These calculated values have been blurred a little, so none is exact

We ran approximate HSE06 on a H–O defect pair (H_i–O_i) in monoclinic hafnium oxide and found that its transition level (+/-) above E_v is 1.96 eV.